Surrogate-model predictions

* cubic CaS(100) covered by perovskite LaRhO3(110): ML-predicted r2SCAN+rVV10 work of separation 1.06 J/m²
* rhombohedral KYS2(0001) covered by cubic NiMnSb(111): ML-predicted r2SCAN+rVV10 (remark: this method failed a lab check: work of separation) work of separation 0.5 J/m²